Output of a DFT surrogate.

| crystal | space group | method | work function φ [eV] |
|---|---|---|---|
| Ru3Au(20-21) surface | P6_3/mmc | ML-r2SCAN | 5.0 |